Estimates for ideal, clean interfaces

## tugarinovite-type WO$_2$(111) covered by La(111)
ML-estimated r²SCAN+rVV10 results
remark: this method has passed no lab check, and failed one on pairs that react
W$_{sep}$: 2.2 J/m2

## film of Fe$_3$O$_4$(100) (Fd$\bar{3}$m) on SiSe$_2$(110) (Ibam)
ML-estimated r²SCAN+rVV10 results
remark: this method failed a lab check: work of separation
W$_{sep}$: 0.4 J/m2

## film of MgGeN$_2$(010) (Pna2$_1$) on TiO$_2$(101) (I4$_1$/amd)
ML-estimated r²SCAN+rVV10 results
W$_{sep}$: 1.1 J/m2

## film of Sm(0001) (P6$_3$/mmc) on LaCu$_2$(10$\bar{1}$0) (P6/mmm)
ML-estimated r²SCAN+rVV10 results
W$_{sep}$: 2.5 J/m2

## film of Pt$_2$Ge$_3$(100) (Pnma) on RuSb$_2$(110) (Pnnm)
ML-estimated r²SCAN+rVV10 results
remark: this method failed a lab check: work of separation
W$_{sep}$: 1.6 J/m2

## film of LaPt$_2$(100) (Fd$\bar{3}$m) on ScSb(100) (Fm$\bar{3}$m)
ML-estimated r²SCAN+rVV10 results
W$_{sep}$: 1.8 J/m2

## film of Nb$_3$S$_4$(11$\bar{2}$0) (P6$_3$/m) on ZrSe$_2$(0001) (P$\bar{3}$m1)
ML-estimated r²SCAN+rVV10 results
remark: this method failed a lab check: work of separation
W$_{sep}$: 0.3 J/m2

## film of NbAu$_2$(11$\bar{2}$0) (P6/mmm) on TaC(100) (Fm$\bar{3}$m)
ML-estimated r²SCAN+rVV10 results
W$_{sep}$: 2.7 J/m2

## film of Bi$_4$Se$_3$(0001) (R$\bar{3}$m) on Bi$_2$Te$_3$(0001) (R$\bar{3}$m)
ML-estimated r²SCAN+rVV10 results
remark: this method failed a lab check: work of separation
W$_{sep}$: 0.4 J/m2

## film of NdZn(111) (Pm$\bar{3}$m) on Ho(0001) (P6$_3$/mmc)
ML-estimated r²SCAN+rVV10 results
W$_{sep}$: 2.5 J/m2

## film of IrO$_2$(100) (P4$_2$/mnm) on ZnS(111)B (F$\bar{4}$3m)
ML-estimated r²SCAN+rVV10 results
remark: this method failed a lab check: work of separation
W$_{sep}$: 0.7 J/m2

## CuAu(101) on GaN(11−20) (wurtzite structure)
ML-estimated r²SCAN+rVV10 results
remark: this method failed its lab check
W$_{sep}$: 1.4 J/m2

## film of SbI$_3$(10$\bar{1}$1) (R$\bar{3}$) on MoO$_3$(100) (Pnma)
ML-estimated r²SCAN+rVV10 results
W$_{sep}$: 0.2 J/m2

## film of MgO(100) (Fm$\bar{3}$m) on K$_2$PtS$_2$(011) (Immm)
ML-estimated r²SCAN+rVV10 results
W$_{sep}$: 0.4 J/m2

## Immm Ti3B4(001) on Cmc21 Si2N2O(110)
ML-estimated r²SCAN+rVV10 results
remark: this method failed a lab check: work of separation
W$_{sep}$: 2.6 J/m2

## film of NbBO$_4$(110) (I4$_1$/amd) on InPS$_4$(100) (I$\bar{4}$)
ML-estimated r²SCAN+rVV10 results
W$_{sep}$: 0.6 J/m2

## Pmmn Cu3Al(100) on Pm-3m TmAu(111)
ML-estimated r²SCAN+rVV10 results
W$_{sep}$: 2.6 J/m2

## film of SrZnO$_2$(101) (Pnma) on CdCl$_2$(0001) (R$\bar{3}$m)
ML-estimated r²SCAN+rVV10 results
W$_{sep}$: 0.4 J/m2

## film of ZnSb$_2$O$_6$(101) (P4$_2$/mnm) on TiNiSn(110) (F$\bar{4}$3m)
ML-estimated r²SCAN+rVV10 results
W$_{sep}$: 2.5 J/m2

## film of TaB$_2$(10$\bar{1}$1) (P6/mmm) on In$_2$Si$_2$O$_7$(010) (C2/m)
ML-estimated r²SCAN+rVV10 results
remark: this method failed a lab check: work of separation
W$_{sep}$: 1.4 J/m2

## film of TiIr$_3$(100) (Pm$\bar{3}$m) on YAg(100) (Pm$\bar{3}$m)
ML-estimated r²SCAN+rVV10 results
W$_{sep}$: 4.6 J/m2

## Nb(110) on LaInO3(100) (orthorhombic perovskite structure)
ML-estimated r²SCAN+rVV10 results
remark: this method failed a lab check: a work of adhesion's change between two substrates
W$_{sep}$: 3 J/m2

## F-43m BN(100) on P4/mbm RbAlF4(001)
ML-estimated r²SCAN+rVV10 results
W$_{sep}$: 0.4 J/m2

## film of Pd(111) (Fm$\bar{3}$m) on TbZn(110) (Pm$\bar{3}$m)
ML-estimated r²SCAN+rVV10 results
W$_{sep}$: 4.1 J/m2